ML estimates for possibly hypothetical materials (not first-principles results).

ML-HSE06+SOC run on InP0.6875Sb0.3125/ZnS0.625Se0.0625Te0.3125 grown on GaSb(001) (remark: this method failed a lab check) finished: VBO (first layer − the second layer) = 0.3 eV
ML-r2SCAN+rVV10 run on amorphous Ba46Ti37Ta17 oxide (remark: a learned potential made the glass) finished: ΔEf = -3.3 eV per atom